Surrogate-model predictions

Formula	Functional	Remark	Result
tetragonal VNi3(101) covered by hexagonal Cr2AlC(0001)	estimated r²SCAN+rVV10	-	work of separation (WoS) 5.39 J/m2
P-62m Pd2Si(0001) on I4/mmm Bi2O2Se(112)	estimated r²SCAN+rVV10	this method failed a lab check: work of separation	work of separation (WoS) 1.17 J/m2
hexagonal WN(10-10) covered by hexagonal YCu5(0001)	estimated r²SCAN+rVV10	-	work of separation (WoS) 2.59 J/m2
I4/mmm TiAl3(101) on Pnma P2O5(100)	estimated r²SCAN+rVV10	this method failed a lab check: work of separation	work of separation (WoS) 0.8 J/m2
cubic CoSi(100) covered by cubic LaMg2(100)	estimated r²SCAN+rVV10	-	work of separation (WoS) 2.8 J/m2
cubic Ti2C(100) covered by pyrite-type PdAs2(100)	estimated r²SCAN+rVV10	-	work of separation (WoS) 2.72 J/m2
cubic ScF3(100) covered by rhombohedral NaLuS2(10-14)	estimated r²SCAN+rVV10	-	work of separation (WoS) 0.81 J/m2
orthorhombic SrCaGe(001) covered by tetragonal CaMoO4(101)	estimated r²SCAN+rVV10	-	work of separation (WoS) 0.88 J/m2
cubic CdSe(100) covered by cubic PbS(110)	estimated r²SCAN+rVV10	-	work of separation (WoS) 0.63 J/m2
Fd-3m LaNi2(100) on P63/mmc Sr(10-10)	estimated r²SCAN+rVV10	-	work of separation (WoS) 1.52 J/m2
Pbcn W2C(101) on I41/amd TbAsO4(100)	estimated r²SCAN+rVV10	this method failed a lab check: work of separation	work of separation (WoS) 1.78 J/m2
rhombohedral Al2O3(01-12) covered by rhombohedral BaTiF6(01-12)	estimated r²SCAN+rVV10	-	work of separation (WoS) 0.96 J/m2
R3m InSe(0001) on Pmn21 Cu2ZnSiS4(010)	estimated r²SCAN+rVV10	-	work of separation (WoS) 0.26 J/m2
CoAl(110) on 4H-structured SiC(10−10)	estimated r²SCAN+rVV10	this method failed its lab check	interfacial cleavage energy 2.97 J/m2
tetragonal TaO2(110) covered by cubic TmAu(110)	estimated r²SCAN+rVV10	-	work of separation (WoS) 2.26 J/m2
cubic CdF2(111) covered by rhombohedral NaLuS2(0001)	estimated r²SCAN+rVV10	-	work of separation (WoS) 0.64 J/m2
rhombohedral Al4C3(0001) covered by cubic BP(111)A	estimated r²SCAN+rVV10	-	work of separation (WoS) 1.77 J/m2
cubic RbF(100) covered by cubic YPt3(100)	estimated r²SCAN+rVV10	this method failed a lab check: work of separation	work of separation (WoS) 1 J/m2
P63/mmc Sr(0001) on Pnma PdGe(101)	estimated r²SCAN+rVV10	-	work of separation (WoS) 2.21 J/m2
tetragonal Bi2O2Se(103) covered by rhombohedral CaCO3(0001)	estimated r²SCAN+rVV10	-	work of separation (WoS) 0.63 J/m2
Fm-3m Ir(110) on R-3m KNdS2(10-11)	estimated r²SCAN+rVV10	this method failed a lab check: work of separation	work of separation (WoS) 1.61 J/m2
orthorhombic La3TaO7(001) covered by cubic LaCd(110)	estimated r²SCAN+rVV10	this method failed a lab check: work of separation	work of separation (WoS) 1.95 J/m2
Ti(0001) on CaTiO3(001)	estimated r²SCAN+rVV10	this method failed a lab check: a work of adhesion's change between two substrates	interfacial cleavage energy 2.83 J/m2
cubic AlP(110) covered by orthorhombic Ir2Si(001)	estimated r²SCAN+rVV10	this method failed a lab check: work of separation	work of separation (WoS) 2.65 J/m2
TiAl(101) on Al2SiO5(101)	estimated r²SCAN+rVV10	this method failed a lab check: a work of adhesion's change between two substrates	interfacial cleavage energy 1.22 J/m2
tetragonal Zr2Si(101) covered by hexagonal Ru(10-10)	estimated r²SCAN+rVV10	-	work of separation (WoS) 5.16 J/m2
Pm-3m SrMg(110) on I4mm Pb2ZrTiO6(110) [perovskite (100)]	estimated r²SCAN+rVV10	this method failed a lab check: work of separation	work of separation (WoS) 1.48 J/m2
cubic Mo3Ge(110) covered by cubic Co2MnGa(110)	estimated r²SCAN+rVV10	-	work of separation (WoS) 4.7 J/m2
cubic NdB6(111) covered by hexagonal CuS(0001)	estimated r²SCAN+rVV10	-	work of separation (WoS) 1.34 J/m2
orthorhombic SrRuO3(010) covered by bcc Mo(110)	estimated r²SCAN+rVV10	-	work of separation (WoS) 4.26 J/m2
Ir(001) on B-terminated AlB2(0001)	estimated r²SCAN+rVV10	this method has passed no lab check, and failed one on pairs that react	interfacial cleavage energy 4.55 J/m2
antifluorite Na2Te(110) covered by rhombohedral KNdS2(10-14)	estimated r²SCAN+rVV10	-	work of separation (WoS) 0.4 J/m2